Rough figures, taken from calculations and perturbed at random

Q: What does approximate HSE06 give for a V_Zr vacancy in HfZrO4 (Pc) (an ordered alloy) (remark: v_Zr(0) can rearrange into a lower defect; the host may rearrange around v_Zr(0); the host may rearrange around v_Zr(-1); v_Zr can rearrange into a lower defect)?
A: The transition level above valence band (0/-1) is 1.34 eV.

Task: estimate the approximate HSE06 result for a single Mg atom replacing Al immediately neighbouring one H atom in an interstitial position in α-Al2O3.
Answer: E(0/-2) − E_VBM 5.59 eV

Q: What does approximate HSE06 give for a C_O substitution next to Ga on the Si site in low quartz (SiO2) (remark: C_O–Ga_Si can rearrange into a lower defect)?
A: The ε(0/-1) − E_V is 4.21 eV.

Q: What does approximate HSE06 give for Hf substituting for Al paired with an extra, interstitial N atom in wurtzite AlN?
A: The +2/+1 thermodynamic level (from VBM) is 0.85 eV.